Estimates for ideal, clean interfaces

Calculations on Cmcm ZrTe5(010) on P63/mmc NiAs(10-11) with ML-estimated r2SCAN+rVV10 yield an ideal work of separation (W_sep) of 0.74 J/m^2. Calculations on PtSn(10-11) with a VB(010) overlayer with ML-estimated r2SCAN+rVV10 yield an ideal work of separation (W_sep) of 4 J/m^2. With ML-estimated r2SCAN+rVV10, we obtain for Cs2S3(110) with a Th3N4(0001) overlayer an ideal work of separation (W_sep) of 0.43 J/m^2. With ML-estimated r2SCAN+rVV10, we obtain for trigonal GeO2(10-11) with a Re(0001) overlayer (remark: this method failed a lab check: work of separation) an ideal work of separation (W_sep) of 2.76 J/m^2. With ML-estimated r2SCAN+rVV10, we obtain for ErMg(110) with a Sc5Si3(0001) overlayer an ideal work of separation (W_sep) of 2.25 J/m^2. With ML-estimated r2SCAN+rVV10, we obtain for rhombohedral Ga2O3(01-12) with a hexagonal CdSe(11-20) overlayer an ideal work of separation (W_sep) of 0.89 J/m^2. Calculations on RuAs2(101) with a Co2FeAl(100) overlayer with ML-estimated r2SCAN+rVV10 (remark: this method failed a lab check: work of separation) yield an ideal work of separation (W_sep) of 3.31 J/m^2. Calculations on Bi(0001) on AlF3(01−12) (rhombohedral trifluoride structure) with ML-estimated r2SCAN+rVV10 (remark: this method failed a lab check: a work of adhesion's change between two substrates) yield a separation work of 0.18 J/m^2. With ML-estimated r2SCAN+rVV10, we obtain for TiCoSb(110) with a CaZrO3(100) overlayer an ideal work of separation (W_sep) of 2.2 J/m^2. Calculations on Ti3AlC(100) with a NbIr(100) overlayer with ML-estimated r2SCAN+rVV10 yield an ideal work of separation (W_sep) of 5.23 J/m^2. With ML-estimated r2SCAN+rVV10, we obtain for Ti5Si3(0001) with a TiAl3(001) overlayer an ideal work of separation (W_sep) of 3.34 J/m^2. With ML-estimated r2SCAN+rVV10, we obtain for Immm Ti3B4(001) on P63/mmc Ru(0001) an ideal work of separation (W_sep) of 4.48 J/m^2. With ML-estimated r2SCAN+rVV10, we obtain for Sm(0001) with a V6Si5(010) overlayer an ideal work of separation (W_sep) of 3.23 J/m^2. With ML-estimated r2SCAN+rVV10, we obtain for Pd7Se4(010) with a Cu3Au(100) overlayer an ideal work of separation (W_sep) of 2.72 J/m^2. With ML-estimated r2SCAN+rVV10, we obtain for ZnPdF6(0001) with a hexagonal BN(0001) overlayer an ideal work of separation (W_sep) of 0.67 J/m^2. Calculations on ZrS2(0001) with a HfGe2(010) overlayer with ML-estimated r2SCAN+rVV10 (remark: this method failed a lab check: work of separation) yield an ideal work of separation (W_sep) of 1.19 J/m^2. With ML-estimated r2SCAN+rVV10, we obtain for P6/mmm NbAu2(11-20) on Fm-3m SrO(100) (remark: this method failed a lab check: work of separation) an ideal work of separation (W_sep) of 1.36 J/m^2. Calculations on Pnma Fe3C(110) on P63/mmc Mg(10-10) with ML-estimated r2SCAN+rVV10 yield an ideal work of separation (W_sep) of 1.93 J/m^2. With ML-estimated r2SCAN+rVV10, we obtain for RbTmO2(10-14) with a Co2Si(100) overlayer (remark: this method failed a lab check: work of separation) an ideal work of separation (W_sep) of 1.83 J/m^2. With ML-estimated r2SCAN+rVV10, we obtain for Gd2Ti2O7(100) with a Ba2OTe(001) overlayer an ideal work of separation (W_sep) of 0.66 J/m^2. With ML-estimated r2SCAN+rVV10, we obtain for V3Ge(110) with a Rh(100) overlayer an ideal work of separation (W_sep) of 6.4 J/m^2. With ML-estimated r2SCAN+rVV10, we obtain for CsF(100) with an YSi(111) overlayer (remark: this method failed a lab check: work of separation) an ideal work of separation (W_sep) of 0.63 J/m^2. Calculations on cubic ZnS(111)B with a Ti5Te4(100) overlayer with ML-estimated r2SCAN+rVV10 (remark: this method failed a lab check: work of separation) yield an ideal work of separation (W_sep) of 0.32 J/m^2. With ML-estimated r2SCAN+rVV10, we obtain for HfS2(0001) with a TaS2(0001) overlayer (remark: this method failed a lab check: work of separation) an ideal work of separation (W_sep) of 0.29 J/m^2.